This document contains no calculations or measurements, only machine-learned estimates of what each named method would give. Some random noise has been added.

The ML-predicted HSE06 result for the binding energy of SiGe, ordered as zinc blende (the real alloy is random) with an interstitial Co atom sitting right next to the Au_Si substitutional defect (remark: all defects neutral) is about 1.2 eV.
Based on ML-predicted r2SCAN, the minimum segregation energy (interface minus semiconductor interior, at the most favourable site) for substitutional C at the interface of Ir2Si on Ge(110) (remark: an idealized interface) is estimated at about -0.9 eV.
Evaluating the segregation energy per dopant atom for an interface between Er5Si3 and Ge(111) containing Pd at an interstitial site (remark: an idealized interface) with ML-predicted r2SCAN gives -2.2 eV.
Estimated binding energy for the first-neighbour pair formed by one W atom in an interstitial position and Hf at a site normally held by Si in zircon, ZrSiO4 (remark: all defects neutral) (ML-predicted HSE06): 0.67 eV.
The ML-predicted HSE06 number for the pair stabilization energy (energy saved by combining two neutral defects into a neutral complex) of Sb occupying one O site directly beside an empty O lattice site in crystalline InGaZnO4, with Ga and Zn ordered in rows is 2.0 eV.
What does ML-predicted r2SCAN give for the work of adhesion (energy per area to part the interface into relaxed surfaces, leaving the impurity where the energy is lower) of Ni(001)/TiO2-ended cubic perovskite-type BaTiO3(001) with C impurities at 5.0e14 cm⁻² between film and substrate (remark: not checked against measurements)? 1.0 J/m2.
Density functional theory with ML-predicted HSE06 puts the pair dissociation energy (energy needed to split the neutral pair into isolated neutral defects) for the first-neighbour pair formed by one Re atom in place of a host Si atom and Zr at a site normally held by Ge in SiGe (F-43m) at about 2.4 eV.
For Tl on SiGe(001) with interstitial Li at the interface (remark: an idealized interface), ML-predicted r2SCAN gives the interfacial segregation energy as about -0.68 eV.
The ML-predicted HSE06 value of the neutral-pair binding energy (positive when the pair is more stable than its separate neutral parts) for the centre in SiGe resulting from the capture of N at an interstitial site by a single Si vacancy is about 2.2 eV.
In ML-predicted HSE06, the pair stabilization energy (energy saved by combining two neutral defects into a neutral complex) associated with an interstitial Ti atom as a nearest neighbour of interstitial C in wurtzite GaN is 2.7 eV.
Applied to Cu(111) on Ru-ended caesium chloride-type RuSi(111) with 9.8 H atoms per square nanometre where the two meet (remark: not checked against measurements), ML-predicted r2SCAN gives the relaxed separation energy per unit area as 1.9 J/m2.
Turning to a defect pair in rutile SnO2 with the Pd_i defect next to an extra H atom between lattice sites, the ML-predicted HSE06 binding energy (separated minus paired, all defects neutral) amounts to 0.6 eV.
Our ML-predicted r2SCAN+rVV10 estimate of the film-substrate work of separation (including relaxation, with the impurity remaining on the surface where it is more stable) for the Au(111)/X2 oxyorthosilicate-type Y2SiO5(-111) interface after the addition of an amount of S equivalent to 0.36 ML (remark: this method failed a lab check: a work of adhesion's change between two substrates) is 0.6 J/m².
For As on the Ge sublattice at the boundary between Ge(111) and a film of ZrSi2 (remark: an idealized interface), the ML-predicted r2SCAN best-site segregation energy (interface minus semiconductor interior) is -1.33 eV.
Entry for Mo(110) deposited over Ti at an areal density of 10.4 nm^-2 on TaN(001) (rock salt structure) (remark: not checked against measurements): ML-predicted r2SCAN work of adhesion (energy per area to part the interface into relaxed surfaces, leaving the impurity where the energy is lower) = 3.4 J/m2.
When interstitial Cr at the W (bcc)/SiGe(001) interface (remark: an idealized interface) is treated with ML-predicted r2SCAN, the best-site segregation energy is about -1.97 eV.
